Crystal & Symmetry & Method & Remark & Result \\
\hline
AsAl2 & Cmcm & ML-r2SCAN & - & worst-axis ρ0λ 26.7 ×10⁻¹⁶ Ω m² \\
amorphous In2O3-ZnO-SnO2 (28.1 mol% ZnO and 23.7 mol% SnO2, balance In2O3) & - & ML-r2SCAN+rVV10 & a learned potential made the glass & avg. bond length 2.120 Å \\
AgSc2Te & R-3m & ML-r2SCAN+rVV10 & - & Im ε_inter at ħω = 0.75 eV 28.8 \\
Ca3B2P4 & P2/m & ML-r2SCAN+rVV10 shifted to the HSE06 gap & - & ideal solar cell efficiency for a 0.5 μm thick absorber with direct absorption only 17.6 % \\
AgGaCr4Se8 & Pc & ML-r2SCAN and PBEsol+U & - & longitudinal piezoelectric d constant maximised over direction 1.4 pC/N \\
Pb2LiTlBr6 & R3 & ML-r2SCAN+rVV10 & - & predicted minimum direct band gap 3.25 eV \\
Tb4Ag5Si4O16F & I-4 & ML-r2SCAN & 4f levels left out & band gap pressure coefficient 11 meV/GPa \\
In5PtLa & P4/mmm & ML-r2SCAN & - & intensity reflection coefficient at 450 nm 59.9 % \\